Machine-learning estimates for known or invented materials (not calculations)

Compound & Space group & Case & Method & Result \\
\hline
hexagonal Ti$_{8}$Nb$_{3}$B$_{2}$C$_{5}$ & P-6m2, #187 & (0001) slab & ML-DFT (r2SCAN) & E$_{ads}$(O) from r2SCAN -3.6 eV \\
NbCu3 & Pm-3m & (111) surface & ML-DFT (r2SCAN) & E$_{ads}$(S) from r2SCAN -2.7 eV \\
tetragonal V$_{5}$B$_{4}$ & I4/mmm, #139 & (110) slab & ML-RPBE & RPBE-calculated nitrogen adsorption energy ΔE_N* -2.1 eV \\
InTaO3 & C2/m & (001) surface & an ML model of the study of adsorption in HSE06+D4 (starting from r2SCAN's structures) & E$_{ads}$(H) from HSE06+D4 0.7 eV \\
KBiSe2 & C2/c & (101) surface & ML-RPBE & RPBE-calculated oxygen adsorption energy ΔE_O* 1.7 eV \\
Cr2PO12F6 & P1 & (1-21) surface & an ML model of the study of adsorption in HSE06 (starting from r2SCAN's structures) & hybrid-DFT (HSE06) adsorption energy for *H -1.5 eV \\
tetragonal Ca$_{4}$Ag$_{2}$O & I4/mmm, #139 & (102) slab & ML-RPBE & RPBE-calculated oxygen adsorption energy ΔE_O* -2.2 eV \\
hexagonal Hf$_{2}$Fe$_{3}$Si & P6$_{3}$/mmc, #194 & (11-21) slab & ML-DFT (r2SCAN) & r²SCAN adsorption energy of NH$_{3}$ -1.3 eV \\
Cr5Si3 & I4/mcm & (112) surface & ML-RPBE & RPBE-calculated oxygen adsorption energy ΔE_O* -1.2 eV \\
Pd3Ni2Be4 & I4/mmm & (001) surface & ML-RPBE & RPBE-calculated hydrogen adsorption energy ΔE_H* -0.1 eV \\
hexagonal Ti$_{6}$NiAs$_{2}$ & P-62m, #189 & (30-32) slab & ML-DFT (r2SCAN) & E$_{ads}$(O) from r2SCAN -3.8 eV \\
cubic Mn$_{2}$Pd & Fd-3m, #227 & (211) slab & ML-DFT (r2SCAN) & E$_{ads}$(F) from r2SCAN -1.7 eV \\